{"compound": "CdAs2 (cadmium diarsenide)", "space_group": "#14", "system": "Ge_As", "method": "ML-HSE06", "remark": "further charges may be stable", "transition level above valence band (0/-1) [eV]": 0.1}
{"compound": "Sn5Ag3P6", "space_group": "#217", "method": "ML-r2SCAN, quasi-harmonic to first order", "mean linear thermal expansion at 300 K by r2SCAN [10⁻⁶/K]": 11}
{"compound": "AlRh4ScY2", "space_group": "#65", "method": "ML-HSE06", "estimated band gap [eV]": 0.0}
{"compound": "a-La0.64Si0.36O1.08N0.4", "method": "ML-r2SCAN", "remark": "a learned potential made the glass", "estimated gap with tail states [eV]": 3.1}
{"compound": "V3TaC8", "space_group": "#166", "method": "ML-HSE06", "estimated band gap [eV]": 0.0}
{"compound": "a-Ge0.9Al0.05Y0.05O1.57N0.26", "method": "ML-r2SCAN", "remark": "a learned potential made the glass", "formation energy [eV/atom]": -2.0}
{"compound": "BeAg2SiS4", "space_group": "#121", "system": "neutral V_S, μ_S at the S-rich limit", "method": "ML-r2SCAN+rVV10", "formation energy [eV]": 2.3}
{"compound": "TlNbO3 (thallium niobate)", "space_group": "#9", "method": "ML-r2SCAN", "shear modulus [GPa]": 39}